Approximate values from a learned model for known or invented materials (not simulated directly).

a-SiO₂/(Ac,Ce)Ox/a-HfO₂ (Ac:Ce = 75:25 in the interlayer) by ML-r²SCAN (remark: a learned potential made the glass; this method failed a lab check; the HfO2 is largely crystalline) => threshold voltage shift ΔVth -0.56 V